Estimates from a network trained on simulations for known or invented materials.

[ML-r2SCAN meta-GGA] Ca3Ru on amorphous ZrO2 (remark: a learned potential made the glass; this method failed a lab check): effective work function = 3.55 eV
[ML-r2SCAN meta-GGA] HoAuIn (P-62m, No. 189): plasma frequency = 3.48 eV
[ML-HSE06 on a learned potential's paths] CsC2N3 (P63/m), N migration by the vacancy mechanism, charge: -3, path: the easiest: migration barrier = 0.69 eV
[ML-r2SCAN meta-GGA] ordered NaHg₀.₅Mg₀.₅I₃ (P2₁, No. 4) (remark: without LO-TO splitting): top optical phonon = 232 cm-1
[ML-HSE06 hybrid DFT] barium yttrium oxide (Fd-3m, No. 227) (remark: without LO-TO splitting): top optical phonon = 567 cm-1
[ML-r2SCAN meta-GGA] Sc₂OsGe (001) surface (I4, No. 79): work function = 3.54 eV
[ML-r2SCAN meta-GGA] VB₂/ZnO(10-10) stack: interface energy = 1.56 J/m²
[ML-r2SCAN with HSE06 band edges] ordered ScTa₀.₅Nb₀.₅O₄ (I4₁/a, No. 88), V_Ta center (remark: further charges may be stable): transition level above valence band (+1/0) = 1.32 eV
[ML-r2SCAN with HSE06's shift] amorphous Si42Pb37La21 oxide (remark: a learned potential made the glass; this method failed a lab check): predicted Tauc gap = 3.84 eV
[ML-r2SCAN+rVV10] C₂₆H₃₀O₁₉ (102) surface (C2, No. 5): ionization energy = 5.87 eV
[ML-r2SCAN+rVV10 with HSE06 band edges] CsRbAsP₂ (Fmmm, No. 69), Ge_P center (remark: further charges may be stable): transition level above valence band (+1/0) = 0.02 eV
[ML-r2SCAN meta-GGA] Cu63Ag2SnPd6Au2 (C2/m): shear modulus = 49 GPa